About these data: all values are estimated by a machine-learned model of the named method and are neither calculated nor measured. Some random noise has been added.

This section concerns the W interstitial with F at a site normally held by Si as its nearest neighbour in SiGe, whose pair dissociation energy (energy needed to split the neutral pair into isolated neutral defects) in ML-estimated HSE06 is 2.4 eV.
As for substitutional Zr with a single vacancy as its nearest neighbour in germanium, the defect binding energy (pair and separate parts all uncharged, positive means bound) with ML-estimated HSE06 comes out at 2.68 eV.
Next is a complex of one vacancy and one Zn on adjoining lattice sites in germanium with interstitial Fe attached (remark: all defects neutral), where ML-estimated HSE06 puts the stepwise interstitial binding energy at 3.1 eV.
The ML-estimated HSE06 prediction for the pair binding energy (energy of the isolated neutral defects minus that of the neutral pair) of the Cu interstitial next to substitutional Na on the Ge site in SiGe is 2.4 eV.
